{"formula": "single-layer hafnium disulfide in contact with niobium(110)", "xc": "ML-r2SCAN+rVV10", "W_ad (unrelaxed) [J m-2]": 2.47}
{"formula": "single-layer zirconium diselenide in contact with molybdenum disilicide (110)", "xc": "ML-r2SCAN+rVV10", "W_ad (unrelaxed) [J m-2]": 0.90}
{"formula": "single-layer indium monoselenide in contact with vanadium(100)", "xc": "ML-r2SCAN+rVV10", "W_ad (unrelaxed) [J m-2]": 5.40}
{"formula": "monolayer SnSe on Pd(100)", "xc": "ML-r2SCAN+rVV10", "W_ad (unrelaxed) [J m-2]": 2.52}
{"formula": "single-layer gallium(II) sulfide in contact with molybdenum(111)", "xc": "ML-r2SCAN+rVV10", "W_ad (unrelaxed) [J m-2]": 2.59}
{"formula": "single-layer zirconium triselenide in contact with Ti3C2Cl2", "xc": "ML-r2SCAN+rVV10", "W_ad (unrelaxed) [J m-2]": 0.29}
{"formula": "single-layer tin selenide in contact with tantalum carbide (100)", "xc": "ML-r2SCAN+rVV10", "W_ad (unrelaxed) [J m-2]": 0.85}
{"formula": "single-layer gallium selenide in contact with tantalum(111)", "xc": "ML-r2SCAN+rVV10", "W_ad (unrelaxed) [J m-2]": 5.28}
{"formula": "single-layer palladium diselenide in contact with purple plague (111)", "xc": "ML-r2SCAN+rVV10", "W_ad (unrelaxed) [J m-2]": 2.08}
{"formula": "single-layer platinum ditelluride in contact with yttrium(0001)", "xc": "ML-r2SCAN+rVV10", "W_ad (unrelaxed) [J m-2]": 2.14}
{"formula": "single-layer hafnium disulfide in contact with lead(111)", "xc": "ML-r2SCAN+rVV10", "W_ad (unrelaxed) [J m-2]": 0.48}
{"formula": "monolayer BiOBr on Al(110)", "xc": "ML-r2SCAN+rVV10", "W_ad (unrelaxed) [J m-2]": 0.31}
{"formula": "single-layer bismuth selenide in contact with palladium ditelluride", "xc": "ML-r2SCAN+rVV10", "W_ad (unrelaxed) [J m-2]": 0.30}
{"formula": "single-layer germanium selenide in contact with platinum(111)", "xc": "ML-r2SCAN+rVV10", "W_ad (unrelaxed) [J m-2]": 2.17}
{"formula": "single-layer platinum diselenide in contact with osmium(10-10)", "xc": "ML-r2SCAN+rVV10", "W_ad (unrelaxed) [J m-2]": 2.44}
{"formula": "single-layer tungsten diselenide in contact with niobium disulfide", "xc": "ML-r2SCAN+rVV10", "W_ad (unrelaxed) [J m-2]": 0.36}